Surrogate-model predictions

{"formula": "AlN (aluminium nitride)", "case": "P_Al–Oᵢ pair", "xc": "ML-HSE06", "remark": "shallow levels aren't counted", "ε(0/-2) − E_v [eV]": 4.84}
{"formula": "Si (elemental silicon)", "case": "interstitial indium (Inᵢ) diffusion, q=0", "xc": "ML-r²SCAN", "migration barrier [eV]": 1.11}
{"formula": "bixbyite indium sesquioxide", "case": "Hf_In–Sb_In pair", "xc": "ML-predicted HSE06", "binding energy (Fermi level at the conduction band minimum, positive = bound) [eV]": -0.63}
{"formula": "tetragonal zirconium oxide", "case": "V_O-mediated N_O diffusion, q=+3", "xc": "estimated r²SCAN", "migration barrier [eV]": 1.08}